Estimated by a model fitted to DFT

formula	symmetry	system	method	remark	result
monoclinic HfO2	P21/c	Ag occupying one Hf site adjacent to Ag occupying one Hf site	ML-predicted HSE06	shallow levels aren't counted	energy of the -4/-6 transition below the conduction band bottom 2.85 eV
hexagonal La2O3	-	substitutional Be on the La site paired with the Ca-on-La substitution at nearest-neighbour distance	ML-predicted HSE06	shallow levels aren't counted	depth of the +1/0 level below the CBM 4.39 eV
zinc-blende GaAs	-	complex of a Sc_Ga substitution and a missing As atom	surrogate HSE06	shallow levels aren't counted	+1/-1 transition level relative to the CBM (downward) 0.63 eV
β-Ga2O3	-	Te_O substitutional defect paired with B at a site normally held by Ga at nearest-neighbour distance	ML-predicted HSE06	shallow levels aren't counted	ε(+4/+2) measured down from the conduction band edge 3.14 eV